# Values estimated by a neural network

With ML-r2SCAN+rVV10 with HSE06 band edges, we obtain for Cu (111) on an α-cristobalite-structured SiO2 (001) substrate an electron Schottky barrier of 3.45 eV. Calculations on ScFe2Bi3 [R3m] with ML-r2SCAN yield a bulk modulus B0 of 55 GPa.